{"formula": "amorphous Si44C40P16 oxide", "xc": "ML-r2SCAN+rVV10", "remark": "a learned potential made the glass", "mean coordination of the cations": 3.87}
{"formula": "amorphous Sn74Zr18In8 oxide", "xc": "ML-r2SCAN+rVV10", "remark": "a learned potential made the glass", "mean coordination of the cations": 6.00}
{"formula": "indium tungsten tantalum oxide glass (W/(In+W+Ta) = 0.17, Ta/(In+W+Ta) = 0.16)", "xc": "ML-r2SCAN+rVV10", "remark": "a learned potential made the glass", "mean coordination of the cations": 5.66}
{"formula": "silicon germanium yttrium oxide glass (Ge/(Si+Ge+Y) = 0.32, Y/(Si+Ge+Y) = 0.13)", "xc": "ML-r2SCAN+rVV10", "remark": "a learned potential made the glass", "mean coordination of the cations": 4.30}
{"formula": "HfTiZrON glass (12.4 at.% Hf, 11.7 at.% Ti, 10.3 at.% Zr, 59 at.% O and 6.6 at.% N)", "xc": "ML-r2SCAN+rVV10", "remark": "a learned potential made the glass", "mean coordination of the cations": 6.12}
{"formula": "germanium bismuth oxide glass (Ge0.8Bi0.2O1.9)", "xc": "ML-r2SCAN+rVV10", "remark": "a learned potential made the glass", "mean coordination of the cations": 4.29}
{"formula": "SiSrBON glass (24 at.% Si, 15.4 at.% Sr, 5.9 at.% B, 19.1 at.% O and 35.5 at.% N)", "xc": "ML-r2SCAN+rVV10", "remark": "a learned potential made the glass", "mean coordination of the cations": 4.73}
{"formula": "zirconium strontium oxide glass (Zr0.88Sr0.12O1.88)", "xc": "ML-r2SCAN+rVV10", "remark": "a learned potential made the glass", "mean coordination of the cations": 6.55}
{"formula": "boron tungsten silicon oxide glass (B0.85W0.1Si0.05O1.675)", "xc": "ML-r2SCAN+rVV10", "remark": "a learned potential made the glass", "mean coordination of the cations": 3.47}
{"formula": "tantalum zinc lithium oxide glass (Ta0.79Zn0.11Li0.1O2.135)", "xc": "ML-r2SCAN+rVV10", "remark": "a learned potential made the glass", "mean coordination of the cations": 5.44}
{"formula": "strontium titanium tantalum oxide glass (Ti/(Sr+Ti+Ta) = 0.38, Ta/(Sr+Ti+Ta) = 0.07)", "xc": "ML-r2SCAN+rVV10", "remark": "a learned potential made the glass", "mean coordination of the cations": 6.06}
{"formula": "Sn-Ti-O glass (cation ratio Sn:Ti = 61:39)", "xc": "ML-r2SCAN+rVV10", "remark": "a learned potential made the glass", "mean coordination of the cations": 5.80}
{"formula": "amorphous Ba93Te7 oxide", "xc": "ML-r2SCAN+rVV10", "remark": "a learned potential made the glass", "mean coordination of the cations": 5.44}
{"formula": "aluminum magnesium hafnium lanthanum oxide glass (Mg/(Al+Mg+Hf+La) = 0.21, Hf/(Al+Mg+Hf+La) = 0.14, La/(Al+Mg+Hf+La) = 0.11)", "xc": "ML-r2SCAN+rVV10", "remark": "a learned potential made the glass", "mean coordination of the cations": 5.07}
{"formula": "SiMgON glass (24.5 at.% Si, 14.4 at.% Mg, 56.2 at.% O and 4.9 at.% N)", "xc": "ML-r2SCAN+rVV10", "remark": "a learned potential made the glass", "mean coordination of the cations": 4.27}
{"formula": "Zn-doped MgO glass (16 cation % Zn)", "xc": "ML-r2SCAN+rVV10", "remark": "a learned potential made the glass", "mean coordination of the cations": 4.50}